Read every value below as a machine-learned estimate of what the stated method would give, not as a calculation or measurement. Some random noise has been added.

Turning to a nitrogen–titanium defect pair (N_i–Ti_i) in C-type Y2O3, the estimated DFT-HSE06 binding energy Eb (neutral pair from neutral constituents, positive if bound) amounts to 6.2 eV.
Our estimated DFT-HSE06 estimate of the overall cluster binding energy (all species neutral, positive when more stable than the fully separated parts) for the dopant-decorated vacancy P3ZnV in diamond-cubic Ge (Fd-3m) is 5.6 eV.
With estimated DFT-r2SCAN, the relaxed work of separation (impurity left on the energetically preferred surface) for CeO<sub>2</sub>(111) covered first with 11.2 carbon atoms per square nanometre and then with Ir(111) (remark: not checked against measurements) is about 1.3 J m⁻².
For an extra lithium atom between lattice sites where Mg (hcp) meets Si(100) (remark: an idealized interface), the estimated DFT-r2SCAN dopant segregation energy (best interface site relative to the semiconductor interior, negative if the interface is preferred) is -0.7 eV.
